Neural-network predictions for materials that may not exist (not calculations).

La₂Y₁₂Zn₃Co₆O₃₃ [#58] by ML-r2SCAN meta-GGA (remark: without LO-TO splitting) -> highest Γ-point phonon frequency 712 1/cm
Hf₂Rh₃As [#65] by ML-r2SCAN meta-GGA -> estimated energy gap 0.00 eV
TeZnPb(101̄2) surface [#194] by ML-r²SCAN+rVV10 -> E_vac − E_F 4.07 eV
I in Al at 600 K by ML-r2SCAN meta-GGA -> ΔG_seg at grain boundaries -1.79 eV
Pb(111)/single-layer MoTe₂ junction by ML-r²SCAN+rVV10 -> unrelaxed interfacial cleavage energy 0.43 J/m2
Tl(101̄0)/single-layer arsenene junction by ML-r²SCAN+rVV10 with HSE06 band edges (remark: this method failed a lab check) -> electron Schottky barrier 0.52 eV
YGdZn₂Sb₂O₂ [#99] by ML-r2SCAN meta-GGA -> estimated energy gap 0.56 eV
amorphous Si98Al2 oxynitride with 12% N by an ML model of a learned potential -> ρ 2.33 g/cm3
CsAsWO6 [Imma], (011) surface by ML-r2SCAN meta-GGA -> ionization potential (IP) 4.94 eV
Cs₂P₃(100)/BeS(110) interface by ML-r²SCAN+rVV10 (remark: this method failed a lab check) -> ideal work of separation (W_sep) 0.18 J/m2
bilayer Ta₃GeSe₆ by ML-r²SCAN+rVV10 (remark: this method failed a lab check) -> work of adhesion (W_ad) 0.367 J/m2
Zr₂MoSi₂(1 0 1) surface [#127] by ML-r2SCAN meta-GGA -> E_vac − E_F 4.00 eV
AlGaSb₂(001) with a Ti₂Pd overlayer by ML-r²SCAN with HSE06 band edges (remark: this method failed a lab check) -> electron Schottky barrier 0.45 eV
LiScSi(0 0 1) surface [#129] by ML-r2SCAN meta-GGA -> E_vac − E_F 3.19 eV
Ti₂PdAl₃ [#194], neutral missing palladium atom (VPd), palladium-rich environment by ML-r2SCAN meta-GGA -> E_f 3.09 eV
Y2Pt4GaPb [P-3m1], (01-11) surface by ML-r2SCAN meta-GGA -> E_vac − E_F 3.66 eV
Ca₃Ga₂N₄ [#15], gallium-on-calcium antisite defect (GaCa) by ML-HSE06 hybrid DFT (remark: further charges may be stable) -> trap level E_t − E_v (+1/0) 2.14 eV
amorphous SiO₂/HfO₂ stack with an oxide layer whose cations are 50% indium and 50% thorium by ML-r2SCAN meta-GGA (remark: a learned potential made the glass; this method failed a lab check; the HfO2 is largely crystalline) -> V_t shift -0.214 V
Ta₃V₅O₁₄ [#25] by ML-evGW0 -> estimated energy gap 0.65 eV
amorphous Sb16Ge11Se73 by ML-r2SCAN meta-GGA (remark: a learned potential made the glass) -> static relative permittivity 13.7
VTe₂/single-layer PtS₂ junction by ML-r²SCAN+rVV10 with HSE06 band edges (remark: this method failed a lab check) -> electron Schottky barrier 0.74 eV
Ba6NbAl3V2O18 [P1] by ML-r2SCAN meta-GGA -> heat of formation -3.18 eV per atom
LaRh₃Ge(1 3 1) surface [#63] by ML-r2SCAN meta-GGA -> specific surface energy 1.48 J/m2
4H-SiC(0001) with a NbRh overlayer by ML-r²SCAN with HSE06 band edges (remark: this method failed a lab check) -> electron Schottky barrier 1.15 eV
BaSrLaAg [#8] by ML-GGA-PBEsol -> G 8.9 GPa
Sc₂SiS(0 0 1) surface [#63] by ML-RPBE -> E_ad of H using RPBE -0.11 eV
In0.3125Al0.6875N/AlN on Mg0.1875Zn0.8125O(0001) by ML-HSE06 + spin-orbit coupling (remark: this method failed a lab check) -> valence band offset E_v(In₀.₃₁₂₅Al₀.₆₈₇₅N) − E_v(AlN) 0.34 eV
Be₃PoTe₂ [#156] by ML-r2SCAN meta-GGA -> electronic part of the relative permittivity (ε_el) 7.51
Si₀.₂₉Y₀.₂₇Ta₀.₂₂Al₀.₂₂O₁.₈₆ glass by ML-r2SCAN meta-GGA (remark: a learned potential made the glass) -> formation energy E_f -3.22 eV per atom
Mg₂₄Sc₆Ti₂Si₃ [#160] by ML-r2SCAN meta-GGA -> heat of formation -0.10 eV per atom
lanthanum metal [#194], manganese dissolved at low concentration by ML-r2SCAN meta-GGA -> enthalpy of solution from the pure element 0.63 eV
Ca₃Zr₂S₇(0 0 1) surface [#139], from the bulk band edges by ML-HSE06 hybrid DFT -> ionization potential (IP) 5.53 eV